Machine-learning estimates, not calculations

| Crystal | Method | Remark | Result |
|---|---|---|---|
| Pnma IrSi(101) on P63/mmc La(0001) | surrogate r2SCAN+rVV10 | - | ideal work of separation (W$_{sep}$) 3.21 J m⁻² |
| FeNi$_3$(100) (Pm$\bar{3}$m) with a Ti(0001) (P6$_3$/mmc) overlayer | surrogate r2SCAN+rVV10 | - | ideal work of separation (W$_{sep}$) 6.09 J m⁻² |
| TiRe(100) (Pm$\bar{3}$m) with a Mg(10$\bar{1}$0) (P6$_3$/mmc) overlayer | surrogate r2SCAN+rVV10 | - | ideal work of separation (W$_{sep}$) 3.48 J m⁻² |
| RbHoS$_2$(10$\bar{1}$1) (R$\bar{3}$m) with a Ni(111) (Fm$\bar{3}$m) overlayer | surrogate r2SCAN+rVV10 | this method failed a lab check: work of separation | ideal work of separation (W$_{sep}$) 1.06 J m⁻² |
| NbSe$_2$(0001) (P6$_3$/mmc) with a La(111) (Fm$\bar{3}$m) overlayer | surrogate r2SCAN+rVV10 | - | ideal work of separation (W$_{sep}$) 2.37 J m⁻² |
| P63/mcm Hf5Al3N(10-11) on Fm-3m Ir(111) | surrogate r2SCAN+rVV10 | - | ideal work of separation (W$_{sep}$) 4.8 J m⁻² |
| Al3Sc(111) on KBr(110) (rock salt structure) | surrogate r2SCAN+rVV10 | this method failed a lab check: a work of adhesion's change between two substrates | separation work 0.39 J m⁻² |
| Fm-3m Pt(100) on I-42d CuInS2(110) | surrogate r2SCAN+rVV10 | this method failed a lab check: work of separation | ideal work of separation (W$_{sep}$) 2.14 J m⁻² |